# Properties predicted by machine learning for known or invented materials (not simulated directly)

With ML-r2SCAN+rVV10, we obtain for BiTlTe₂ (space group R3̄m) (300 K) a thermal diffusivity due to phonons of 0.9 mm²/s.

Calculations on Ca2OSe (space group P-1) (at 300 K) with ML-r2SCAN meta-GGA yield a thermal diffusivity due to phonons of 2.1 mm²/s.

Calculations on Pb₃Li₁₄Rb₂O₁₄ (space group Immm) (300 K) with ML-r2SCAN meta-GGA yield a thermal diffusivity due to phonons of 0.8 mm²/s.

With ML-r2SCAN meta-GGA, we obtain for InAgGe₂O₆ (space group C2/c) (300 K) a thermal diffusivity due to phonons of 0.8 mm²/s.

Calculations on Sr₆N₂Se₃ (space group R3̄c) (300 K) with ML-r2SCAN+rVV10 yield a thermal diffusivity due to phonons of 1.2 mm²/s.

Calculations on Y₂MgSe₄ (space group I4̄) (300 K) with ML-r2SCAN+rVV10 yield a thermal diffusivity due to phonons of 1.0 mm²/s.

Calculations on Ca₃BaSb₂O (space group I4mm) (300 K) with ML-r2SCAN+rVV10 yield a thermal diffusivity due to phonons of 2.8 mm²/s.

Calculations on Sc₂Ba₈Te₇Se₃O (space group P4̄) (300 K) with ML-r2SCAN+rVV10 yield a thermal diffusivity due to phonons of 0.8 mm²/s.

Calculations on Rb5Pr4Ge4O16F (space group I-4) (at 300 K) with ML-r2SCAN meta-GGA yield a thermal diffusivity due to phonons of 1.0 mm²/s.

With ML-r2SCAN meta-GGA, we obtain for Rb₃BAs₂ (space group Immm) (300 K) a thermal diffusivity due to phonons of 0.6 mm²/s.

With ML-r2SCAN meta-GGA, we obtain for Cs₂BaO₄ (space group I4₁/a) (300 K) a thermal diffusivity due to phonons of 0.7 mm²/s.

Calculations on PtFr₂F₆ (space group P3̄m1) (300 K) with ML-r2SCAN meta-GGA yield a thermal diffusivity due to phonons of 0.5 mm²/s.

Calculations on V₂NbSr₃PO₁₃ (space group Amm2) (300 K) with ML-r2SCAN meta-GGA yield a thermal diffusivity due to phonons of 0.5 mm²/s.

Calculations on MgCd4O5 (space group Immm) (at 300 K) with ML-r2SCAN+U yield a thermal diffusivity due to phonons of 1.8 mm²/s.

Calculations on Zn₅SeTe₄ (space group Cmce) (300 K) with ML-r2SCAN meta-GGA yield a thermal diffusivity due to phonons of 5 mm²/s.

Calculations on KCa₁₂Si₄O₂₆Se₂F (space group R3̄m) (300 K) with ML-r2SCAN meta-GGA yield a thermal diffusivity due to phonons of 0.9 mm²/s.